Learned estimates of DFT results for materials that may not exist (not first-principles results):

crystal & method & remark & separation work [J/m^2] \\
\hline
CdF$_{2}$(110)/Pd$_{3}$P$_{2}$S$_{8}$(0001) & ML-r2SCAN+rVV10 & this method failed a lab check & 0.22 \\
P-42m AgIn5Se8(001) on P42/nmc ZrO2(001) & ML-r2SCAN+rVV10 & this method failed a lab check & 0.38 \\
P-6m2 WN(10-10) on Fm-3m NaF(100) & ML-r2SCAN+rVV10 & this method failed a lab check & 0.43 \\
Fm-3m Na2Te(111) on Pmmn Cu3Al(021), fit 2 & ML-r2SCAN+rVV10 & this method failed a lab check & 0.71 \\
Bi$_{2}$GeTe$_{4}$(0001)/hexagonal MoTe$_{2}$(0001) & ML-r2SCAN+rVV10 & this method failed a lab check & 0.29 \\
CoSn(10$\bar{1}$0)/InBr(010) & ML-r2SCAN+rVV10 & this method failed a lab check & 0.99 \\
R-3 CaSnO3(01-12) on Fm-3m TiC(100), fit 2 & ML-r2SCAN+rVV10 & this method failed a lab check & 1.44 \\
K$_{3}$Bi(0001)/B$_{6}$P(10$\bar{1}$1) & ML-r2SCAN+rVV10 & this method failed a lab check & 1.06 \\